Surrogate-model predictions for materials that may not exist (not calculations)

- Li2Tc4O9 [P-3c1, trigonal], neutral lithium vacancy (VLi), Li-rich: ML-r²SCAN formation enthalpy 3.46 eV
- ScCuAgZn [F-43m], (110) surface: ML-r²SCAN vacuum work function 3.88 eV
- Se0.56As0.27Ge0.1Te0.07 glass: ML-r2SCAN+D3 (remark: a learned potential made the glass) per-atom formation energy -0.06 eV per atom
- Ca2BiTe2MoRh4 [P-4m2, tetragonal]: ML-r²SCAN B_0 106 GPa
- Ce(001) coating on Al-terminated 211 MAX-structured Nb2AlC(0001): ML-r2SCAN+rVV10 (remark: this method failed a lab check) ideal work of separation 2.81 J/m²
- junction between KTaxSb1−xO3 (x = 0.5) and BaHfxGe1−xO3 (x = 0.25), (001) orientation, at the in-plane lattice constant of SrTiO3: an ML model of a dielectric-dependent hybrid + SOC (remark: this method failed a lab check) ΔE_c (second layer relative to the first layer) -1.03 eV
- 1L-BiOI supported on PdBi2: ML-r2SCAN+rVV10 unrelaxed work of adhesion 0.29 J/m²
- Nb0.84Si0.16Ox glass: ML-r²SCAN (remark: a learned potential made the glass) static k value 18.5